{"compound": "orthorhombic Sc2Pd2Ga", "space_group": "No. 71", "method": "ML-r²SCAN", "−ε1/ε2 at 633 nm": 0.23}
{"compound": "tetragonal MgCd4Se5", "space_group": "No. 82", "system": "at 300 K", "method": "ML-r2SCAN+rVV10", "heat-carrier mean free path (median) [nm]": 147}
{"compound": "CaIn2H16C2N12", "space_group": "P21", "method": "ML-r2SCAN+rVV10 and r2SCAN", "maximum e31,f [C/m2]": 0.181}
{"compound": "EuFeAuNi", "space_group": "R3m", "method": "ML-r²SCAN", "lowest plasma frequency ωp [eV]": 2.12}
{"compound": "ScRu2Si2", "space_group": "Pbcm", "method": "ML-r²SCAN", "elastic modulus c44 [GPa]": 103.3}
{"compound": "rhombohedral Sc8PSe3S3", "space_group": "No. 166", "method": "ML-r2SCAN+rVV10", "R(650 nm) [%]": 53.5}
{"compound": "Ca2Ir4YGa3", "space_group": "P-4m2", "method": "ML-r²SCAN", "cohesive energy per atom with spin-orbit coupling (SOC) [eV/atom]": 4.88}
{"compound": "Pd2PtCr", "space_group": "Fmmm", "method": "ML-HSE", "estimated fundamental gap including spin–orbit effects [eV]": 0.07}
{"compound": "orthorhombic Mg(N3)2·6H2O", "space_group": "No. 69", "method": "ML-r2SCAN+rVV10 shifted to the HSE06 gap", "E_onset (direct absorption, α = 10/μm) [eV]": 6.28}
{"compound": "monoclinic HfSe3 (001) with a cubic AuZn (110) overlayer", "method": "ML-r2SCAN+rVV10", "interfacial dipole energy [eV]": -0.03}
{"compound": "Mg8Al2CrGe5", "space_group": "P3m1", "method": "ML-r²SCAN", "hydrostatic bulk modulus [GPa]": 59}
{"compound": "Rb2NiO2", "space_group": "I4/mmm", "system": "at 300 K", "method": "ML-r2SCAN+U", "lattice contribution to the thermal conductivity with 100 nm grains [W/m-K]": 1.83}